ML-DFT (r2SCAN) predicts that SrYCa₂P₂ [#164] has an imaginary part of the interband dielectric function at 2 eV of 3.59.
ML-r2SCAN+U and HSE06 gives MgTi₃Sn₂(PO₄)₆ [#1] a highest polar LO phonon frequency of 1261 cm⁻¹.